Estimates, from a fitted model

For each compound: ML-estimated forbidden gap [eV]; ML-estimated shear modulus G [GPa]; ML-estimated atomic volume [Å^3]
MgIn₁.₈₈Al₀.₁₂Se₄ 2.1, 15.9, 27.2
Fe₀.₆₉Co₀.₃₁Sb₂O₄ 1.9, 21.6, 15.21
O₆Pb₂SbYb (Fm3̄m, no. 225) 2.9, 58, 14.17
RbOsO₃ 0.19, 42.4, 14.49
SrAg₂Se₂ 1.6, 20.8, 24.3
KInO₂ 3.8, 53, 14.34
HHf₂N₇Si₃ 3.9, 97, 11.39
NaCoS₂ (R3̄m, no. 166) 1.0, 39.9, 16.95
NaAlGe₃Se₈ 2.4, 13.0, 26.4
AgSrAlTe₃ 1.6, 17.7, 29.9
Ga1.92In0.08Te5 1.1, 19.5, 31.3
CsTaSiS₅ 2.0, 16.1, 25.9
CsLaSnS₄ 3.0, 12.3, 30.1
FeGa₂.₉Al₀.₁ 0.41, 70, 16.04
GdAsSe4 1.4, 16.9, 26.2
La₂ReO₅ (P4/n, no. 85) 1.1, 62, 14.50
GaSnAsSe 0.74, 22.6, 25.4
K₃BiCl₆ 3.4, 7.7, 30.5
CeCrFe2O6 1.4, 75, 10.99
Ba₀.₉₇Sr₀.₀₃AgSb 0.76, 28.5, 30.9
Li₃Zn(FeO₂)₅ 1.9, 62, 9.99
RbVS₃ 1.3, 8.4, 25.8
NaSm(RuO₃)₂ 0.22, 62, 11.65
CsAuMo₃O₈ 1.2, 45.9, 14.44